Predictions of a model fitted to DFT (not simulated directly).

Calculations on an In₀.₅Ga₀.₅As₀.₉₃₇₅Sb₀.₀₆₂₅/CdₓMg₁₋ₓS (x = 0.5) heterostructure (substrate: Ge(110)) with ML-HSE06 + spin-orbit coupling (remark: this method failed a lab check) yield a hole barrier from the first layer into the second of 2.20 eV.
Calculations on an Al₀.₇₅Ga₀.₂₅As₀.₂₅Sb₀.₇₅/In₀.₃₁₂₅Al₀.₆₈₇₅As₀.₈₁₂₅Sb₀.₁₈₇₅ heterostructure (substrate: InP(001)) with ML-HSE06 + spin-orbit coupling (remark: this method failed a lab check) yield a hole barrier from the first layer into the second of 0.47 eV.
Calculations on In0.0625Al0.9375N/In0.0625Al0.375Ga0.5625N on AlN(10−10) with ML-HSE06 + spin-orbit coupling (remark: this method failed a lab check) yield a hole barrier from the first layer into the second of -0.57 eV.
With ML-HSE06 + spin-orbit coupling, we obtain for an InAs₁₋ₓPₓ (x = 0.75)/In₀.₈₁₂₅Al₀.₀₆₂₅Ga₀.₁₂₅As heterostructure (substrate: InP(001)) (remark: this method failed a lab check) a hole barrier from the first layer into the second of -0.34 eV.
With ML-HSE06 + spin-orbit coupling, we obtain for In0.75Al0.25P/In0.875Ga0.125As on GaAs0.875P0.125(001) (remark: this method failed a lab check) a hole barrier from the first layer into the second of -0.81 eV.
Calculations on an AlAs₁₋ₓSbₓ (x = 0.375)/In₀.₀₆₂₅Al₀.₁₈₇₅Ga₀.₇₅As₀.₇₅Sb₀.₂₅ heterostructure (substrate: InP(001)) with ML-HSE06 + spin-orbit coupling (remark: this method failed a lab check) yield a hole barrier from the first layer into the second of -0.31 eV.
With ML-HSE06 + spin-orbit coupling, we obtain for an InAs/Hg₀.₁₂₅Zn₀.₃₁₂₅Mg₀.₅₆₂₅S₀.₁₂₅Se₀.₈₇₅ heterostructure (substrate: GaAs(110)) (remark: this method failed a lab check) a hole barrier from the first layer into the second of 1.53 eV.
With ML-HSE06 + spin-orbit coupling, we obtain for an In₀.₀₆₂₅Ga₀.₉₃₇₅As₀.₆₂₅Sb₀.₃₇₅/AlₓGa₁₋ₓSb (x = 0.8125) heterostructure (substrate: In₀.₅Al₀.₅As(110)) (remark: this method failed a lab check) a hole barrier from the first layer into the second of -0.22 eV.
With ML-HSE06 + spin-orbit coupling, we obtain for a Ge₁₋ₓSnₓ (x = 0.0625)/AlAs₁₋ₓPₓ (x = 0.25) heterostructure (substrate: Si₀.₅Ge₀.₅(110)) (remark: this method failed a lab check) a hole barrier from the first layer into the second of 1.55 eV.
With ML-HSE06 + spin-orbit coupling, we obtain for In0.25Ga0.75As0.25P0.75/GaP0.6875Sb0.3125 on GaAs(001) (remark: this method failed a lab check) a hole barrier from the first layer into the second of -0.45 eV.
With ML-HSE06 + spin-orbit coupling, we obtain for In0.0625Al0.9375As0.3125P0.6875/In0.125Al0.875As on GaAs(110) (remark: this method failed a lab check) a hole barrier from the first layer into the second of -0.35 eV.
With ML-HSE06 + spin-orbit coupling, we obtain for a Si₁₋ₓGeₓ (x = 0.9375)/In₀.₈₁₂₅Al₀.₀₆₂₅Ga₀.₁₂₅As₀.₂₅P₀.₇₅ heterostructure (substrate: GaAs(110)) (remark: this method failed a lab check) a hole barrier from the first layer into the second of 0.67 eV.
Calculations on an InAs₁₋ₓSbₓ (x = 0.125)/GaP₁₋ₓSbₓ (x = 0.9375) heterostructure (substrate: InAs(110)) with ML-HSE06 + spin-orbit coupling (remark: this method failed a lab check) yield a hole barrier from the first layer into the second of -0.40 eV.
Calculations on an Al₀.₁₂₅Ga₀.₈₇₅As₀.₈₇₅Sb₀.₁₂₅/AlₓGa₁₋ₓSb (x = 0.3125) heterostructure (substrate: GaAs(001)) with ML-HSE06 + spin-orbit coupling (remark: this method failed a lab check) yield a hole barrier from the first layer into the second of -0.87 eV.
With ML-HSE06 + spin-orbit coupling, we obtain for Zn0.3125Cd0.6875Te/Hg0.4375Cd0.5625Te on In0.5Al0.5Sb(001) (remark: this method failed a lab check) a hole barrier from the first layer into the second of -0.28 eV.
With ML-HSE06 + spin-orbit coupling, we obtain for In0.0625Al0.9375As/In0.5Ga0.5As0.625Sb0.375 on InP(001) (remark: this method failed a lab check) a hole barrier from the first layer into the second of -0.85 eV.